Estimated by a model fitted to DFT

| crystal | theory | interfacial work of separation [J/m²] |
|---|---|---|
| palmierite-type Sr$_{3}$V$_{2}$O$_{8}$(0001) grown on hexagonal InGaO$_{3}$(0001) | estimated r2SCAN+rVV10 | 0.6 |
| cubic LaPt$_{2}$(110) grown on orthorhombic Ir$_{2}$Si(001) | estimated r2SCAN+rVV10 | 3.5 |